# Machine-learning estimates for materials that may not exist (not calculations)

Calculations on the (101) Y5Si2Bi2 surface [Cmce] with ML-r2SCAN+rVV10 yield an E_surf of 1.1 J/m².